Approximate values from a learned model for possibly hypothetical materials (not first-principles results)

ML-r2SCAN+U run on Ni2CrCa5HCl2O10 in Fddd, #70, at T = 300 K finished: monoisotopic lattice thermal conductivity = 2.62 W/m-K
ML-r2SCAN run on Ir2Ag3Zr3 in Pm-3n, #223 finished: direction-averaged coefficient of linear thermal expansion (CLTE) at 300 K = 9.8 ×10⁻⁶ K⁻¹
ML-r2SCAN run on amorphous Al75Si21La4 oxynitride with 40% N (remark: a learned potential made the glass) finished: energy of formation = -2.31 eV per atom
ML-r2SCAN+rVV10 run on CaO2 in I41/acd finished: estimated energy gap = 3.72 eV